formula  symmetry  case  theory  remark  ionization energy [eV]
WB2O6  Pmn21  (010) surface  ML-r2SCAN+U+rVV10  -  8.3
tetragonal In$_2$Al$_4$S$_6$O$_3$ (001)  I4$_1$md, no. 109  -  ML-DFT (r2SCAN)  -  6.3
cubic CaBaSO$_5$ (100)  P2$_1$3, no. 198  -  ML-DFT (r2SCAN)  -  5.5
InNbO4  I41md  (100) surface  ML-DFT (r2SCAN)  -  7.6
Ra2LaYO5  I4/mcm  (111) surface  ML-DFT (r2SCAN)  -  3.7
monoclinic MoK$_2$O$_4$ (001)  C2/m, no. 12  -  ML-r2SCAN+rVV10  -  7.0
trigonal Nd$_4$O$_5$Se (11-20)  P-3m1, no. 164  -  ML-DFT (r2SCAN)  4f levels left out  4.0
K2Na2Y3ScO8  P1  (101) surface  ML-DFT (r2SCAN)  -  4.0
cubic MnBe$_{15}$S$_{16}$ (211)  I-43m, no. 217  -  ML-r2SCAN+rVV10  -  6.2
Li2CuBr4  C2/m  (40-1) surface  ML-DFT (r2SCAN)  -  6.7
Y2AlTe2Cl5  C2/m  (112) surface  ML-DFT (r2SCAN)  -  6.2
triclinic Mo$_2$Bi$_{10}$S$_3$O$_{25}$ (001)  P-1, no. 2  -  ML-r2SCAN+U  -  5.0
monoclinic ZnH$_2$S$_2$O$_8$ (001)  P2$_1$/c, no. 14  -  ML-DFT (r2SCAN)  -  8.5
monoclinic WSc$_2$N$_4$ (10-2)  P2$_1$/m, no. 11  -  ML-DFT (r2SCAN)  -  5.1
monoclinic Cd$_2$K$_2$O$_3$ (10-2)  P2$_1$/c, no. 14  -  ML-DFT (r2SCAN)  -  3.4
tetragonal VHf$_2$YO$_8$ (112)  I-42m, no. 121  -  ML-DFT (r2SCAN)  -  7.2
monoclinic HfScNaSe$_4$ (001)  P2$_1$/m, no. 11  -  ML-DFT (r2SCAN)  -  3.6
orthorhombic Lu$_2$Cs$_3$Br$_9$ (010)  Pccm, no. 49  -  ML-r2SCAN+rVV10  -  6.4
hexagonal Al$_2$GaN$_3$ (10-10)  P6$_1$, no. 169  -  ML-DFT (r2SCAN)  -  5.7
monoclinic RbSbTeSe (001)  P2$_1$/m, no. 11  -  ML-r2SCAN+rVV10  -  4.6
monoclinic ZnBaSbTe$_4$ (110)  P2$_1$/c, no. 14  -  ML-DFT (r2SCAN)  -  4.9
monoclinic AlSHSe (010)  Cm, no. 8  -  ML-r2SCAN+rVV10  -  6.2
orthorhombic PbNaF$_3$ (120)  Pna2$_1$, no. 33  -  ML-DFT (r2SCAN)  -  6.5
tetragonal ScNaSi (102)  P4/nmm, no. 129  -  ML-DFT (r2SCAN)  -  3.1